Surrogate-model predictions

With ML-predicted hybrid DFT (HSE06), we obtain for the I–P complex (I$_{O}$–P$_{Hf}$) in HfO$_{2}$ (space group Pca2$_{1}$, No. 29) an association energy for I$_{O}^{+5}$ + P$_{Hf}^{+1}$ ⇌ (I$_{O}$–P$_{Hf}$)$^{+6}$ (isolated defects minus complex) of 0.81 eV.
Calculations on the Be–Ti complex (Be$_{Si}$–Ti$_{C}$) in 4H-SiC with ML-predicted hybrid DFT (HSE06) yield an association energy for neutral defects (isolated defects minus complex) of 3.47 eV.